NaAg2AsO4 (space group P-42c, tetragonal) | ML-DD-RSH-CAM with spin-orbit coupling | predicted electronic band gap: 3.37 eV
Y3TiO5(OH)3 (space group P21/m, monoclinic) | ML-HSE06 | predicted electronic band gap: 5.39 eV
Mg2As2O7 (space group P21/c) | an ML model of an optimally tuned hybrid with spin-orbit coupling | predicted electronic band gap: 7.17 eV
Rb2Cd2PoO6 (space group C2/m, monoclinic) | ML-HSE06 | predicted electronic band gap: 2.49 eV
SiOSe (space group Pnma, orthorhombic) | an ML model of an optimally tuned hybrid | predicted electronic band gap: 5.37 eV
NaAg2PO4 (space group I-4, tetragonal) | ML-HSE06 | predicted electronic band gap: 2.52 eV
Fe-Pd-Co compound FePd2Co6 (space group P42/mnm, tetragonal) | ML-HSE06 | predicted electronic band gap: 0.00 eV
PdPt3Sc4O14 (palladium platinum scandium oxide) (space group P21, monoclinic) | ML-HSE06 | predicted electronic band gap: 2.57 eV
BaCdZnTe3 (barium cadmium zinc telluride) (space group Cmcm, orthorhombic) | ML-HSE06 | predicted electronic band gap: 1.74 eV
NiTi3Te6 (nickel titanium telluride) (space group R-3, rhombohedral) | ML-HSE06 | predicted electronic band gap: 0.00 eV
Y2Te2O7 (space group P21/c, monoclinic) | ML-GW (G0W0 from r²SCAN) | predicted electronic band gap: 5.09 eV
Sr3Ir2O9 (strontium iridium oxide) (space group P63/mmc, hexagonal) | ML-HSE06 | predicted electronic band gap: 2.19 eV
ordered Sr0.5Ca0.5O (space group I-42d, tetragonal) | ML-HSE06 | predicted electronic band gap: 4.29 eV
HgBa2ZnO4 (space group Pmn21) | ML-HSE06 | predicted electronic band gap: 2.36 eV
Na2LaInWCl12 (space group P1) | ML-HSE06 | predicted electronic band gap: 1.65 eV
Ag4As2S5 (space group Cm) | ML-GW (G0W0 from r²SCAN) | predicted electronic band gap: 1.84 eV